Values estimated by a neural network for possibly hypothetical materials (not simulated directly).

At the ML-r²SCAN level, chromium in tantalum at 550 K shows a grain boundary segregation free energy of -0.62 eV.

According to ML-r²SCAN, Cd in an hcp Co matrix (T = 600 K) has a grain boundary segregation free energy of -0.59 eV.

According to ML-r²SCAN, mercury in ruthenium at 800 K has a grain boundary segregation free energy of -0.88 eV.

At the ML-r²SCAN level, Na in Al at 750 K shows a grain boundary segregation free energy of -0.77 eV.

At the ML-r²SCAN level, platinum in gold at 800 K shows a grain boundary segregation free energy of -0.06 eV.

According to ML-r²SCAN, manganese in titanium at 550 K has a grain boundary segregation free energy of -0.17 eV.

According to ML-r²SCAN, Be in Au at 600 K has a grain boundary segregation free energy of -0.52 eV.

According to ML-r²SCAN, hydrogen in molybdenum at 850 K has a grain boundary segregation free energy of -0.80 eV.

According to ML-r²SCAN, Ta in W at 500 K has a grain boundary segregation free energy of -0.23 eV.

At the ML-r²SCAN level, nitrogen in molybdenum at 650 K shows a grain boundary segregation free energy of -2.13 eV.

According to ML-r²SCAN, ruthenium in gold at 500 K has a grain boundary segregation free energy of -0.10 eV.

According to ML-r²SCAN, nitrogen in nickel at 600 K has a grain boundary segregation free energy of -0.85 eV.

According to ML-r²SCAN, boron in gold at 600 K has a grain boundary segregation free energy of -0.24 eV.

According to ML-r²SCAN, O in Au at 600 K has a grain boundary segregation free energy of -0.37 eV.

According to ML-r²SCAN, H in Cu at 700 K has a grain boundary segregation free energy of -0.20 eV.

According to ML-r²SCAN, molybdenum in cobalt at 700 K has a grain boundary segregation free energy of -0.28 eV.